Predictions of a model fitted to DFT for real and hypothetical materials (not calculations):

YAl3N4 [#8], nitrogen vacancy (V_N); ML-r2SCAN with HSE06 band edges (remark: further charges may be stable); acceptor ionization energy (0/−1): 3.3 eV
BPS4 [#23], silicon-on-boron substitution (Si_B); ML-r2SCAN+rVV10 with HSE06 band edges (remark: further charges may be stable); acceptor ionization energy (0/−1): 2.3 eV
ZnSiF6 [#148], zinc vacancy (V_Zn); ML-HSE06 (remark: further charges may be stable); acceptor ionization energy (0/−1): 1.6 eV
GeSi [#216], niobium-on-silicon substitution (Nb_Si); ML-r2SCAN with HSE06 band edges (remark: further charges may be stable); acceptor ionization energy (0/−1): 0.9 eV
Y4Si2O7S3 [I41/amd], Zn on Y's site; ML-HSE06 (remark: further charges may be stable); acceptor ionization energy (0/−1): 0.6 eV
Ga7AlO12 [#2], nickel-on-gallium substitution (Ni_Ga); ML-HSE06 (remark: further charges may be stable); acceptor ionization energy (0/−1): 1.7 eV
Ca2SiO4 [#227], titanium-on-calcium substitution (Ti_Ca); ML-HSE06 (remark: further charges may be stable); acceptor ionization energy (0/−1): 5.2 eV
K2MgF4 [I4/mmm], Si on K's site; ML-r2SCAN with HSE06 band edges (remark: further charges may be stable); acceptor ionization energy (0/−1): 6.9 eV
BaAgSb [P63/mmc], interstitial H; ML-r2SCAN+rVV10 with HSE06 band edges (remark: further charges may be stable); acceptor ionization energy (0/−1): 0.0 eV
Al2SeS2 [#109], selenium vacancy (V_Se); ML-HSE06 (remark: further charges may be stable); acceptor ionization energy (0/−1): 3.2 eV
chalcopyrite MgGeP2, phosphorus antisite on the germanium site (P_Ge); ML-r2SCAN with HSE06 band edges (remark: further charges may be stable); acceptor ionization energy (0/−1): 1.9 eV
CuMg2(AsO4)2 [#2], nitrogen-on-oxygen substitution (N_O); ML-r2SCAN with HSE06 band edges (remark: further charges may be stable); acceptor ionization energy (0/−1): 2.9 eV
TlCuHfTe3 [C2], Te vacancy; ML-DD-RSH-CAM (remark: further charges may be stable); acceptor ionization energy (0/−1): 0.7 eV
SrSb2Te4 [#166], strontium vacancy (V_Sr); ML-r2SCAN with HSE06 band edges (remark: further charges may be stable); acceptor ionization energy (0/−1): 0.0 eV
Ag2CdSiS2Se2 [C2], Al on Si's site; ML-r2SCAN+rVV10 with HSE06 band edges (remark: further charges may be stable); acceptor ionization energy (0/−1): 0.1 eV
CaHgTe2 [#156], mercury vacancy (V_Hg); ML-r2SCAN+rVV10 with HSE06 band edges (remark: further charges may be stable); acceptor ionization energy (0/−1): 0.2 eV
Zn2(NO3)(OH)3 [#189], hydrogen vacancy (V_H); ML-r2SCAN with HSE06 band edges (remark: further charges may be stable); acceptor ionization energy (0/−1): 2.5 eV
Ba9SiGe2P9 [#2], carbon-on-phosphorus substitution (C_P); ML-HSE06 (remark: further charges may be stable); acceptor ionization energy (0/−1): 0.5 eV
RbCaF3 [#194], gadolinium-on-calcium substitution (Gd_Ca); ML-r2SCAN with HSE06 band edges (remark: further charges may be stable; 4f levels left out); acceptor ionization energy (0/−1): 8.5 eV
ordered inverse spinel MgGa2O4 [#91], copper-on-magnesium substitution (Cu_Mg); ML-HSE06 (remark: further charges may be stable); acceptor ionization energy (0/−1): 3.9 eV
CsAgTe [Pnma], Ag vacancy; ML-r2SCAN+rVV10 with HSE06 band edges (remark: further charges may be stable); acceptor ionization energy (0/−1): 0.4 eV
GaAl2Sb3 [#9], tin-on-gallium substitution (Sn_Ga); ML-r2SCAN+rVV10 with HSE06 band edges (remark: further charges may be stable); acceptor ionization energy (0/−1): 1.4 eV
Ag2Ga2TeSe3 [#5], tellurium vacancy (V_Te); ML-r2SCAN+rVV10 with HSE06 band edges (remark: further charges may be stable); acceptor ionization energy (0/−1): 0.9 eV
Sr2ZrTiN4 [#99], magnesium-on-zirconium substitution (Mg_Zr); ML-DD-RSH-CAM (remark: further charges may be stable); acceptor ionization energy (0/−1): 0.5 eV
Ag6TiO4(SO4) [I41/amd], Pd on Ti's site; ML-HSE06 (remark: further charges may be stable); acceptor ionization energy (0/−1): 0.4 eV
BaAg2SnSe4 [#23], nitrogen-on-selenium substitution (N_Se); ML-HSE06 (remark: further charges may be stable); acceptor ionization energy (0/−1): 0.0 eV
CdIn4As4S [#160], antimony-on-indium substitution (Sb_In); ML-r2SCAN+rVV10 with HSE06 band edges (remark: further charges may be stable); acceptor ionization energy (0/−1): 1.0 eV
BaPbS2 [P21/c], P on S's site; ML-HSE06 (remark: further charges may be stable); acceptor ionization energy (0/−1): 0.7 eV
samarium oxyfluoride [R-3m, #166], Mg on the Sm site; ML-HSE06 (remark: further charges may be stable; 4f levels left out); acceptor ionization energy (0/−1): 1.0 eV
Pt2O3F2 [#2], nitrogen-on-oxygen substitution (N_O); ML-HSE06 (remark: further charges may be stable); acceptor ionization energy (0/−1): 1.8 eV
Ba2GePbO6 [#57], carbon-on-oxygen substitution (C_O); ML-r2SCAN with HSE06 band edges (remark: further charges may be stable); acceptor ionization energy (0/−1): 1.9 eV
Ba2Ca(BO3)2 [#12], beryllium-on-boron substitution (Be_B); ML-r2SCAN with HSE06 band edges (remark: further charges may be stable); acceptor ionization energy (0/−1): 1.5 eV